Formula, Symmetry, Functional, Result
ScMn6Nb2Fe3Ge3, Pnma, ML-r2SCAN, v_t 3.2 km/s
Gd1 O1 Rb1 Se1, P4/nmm, ML-HSE06, birefringence 0.16
O7 Si2 Sr3, P6mm, ML-r2SCAN, hole polaron binding energy 371 meV
Cr1 P1 Se2 Te2, P-6m2, ML-r2SCAN+rVV10 shifted to the HSE06 gap, refractive index for 589 nm light polarised parallel to the c-axis 3.5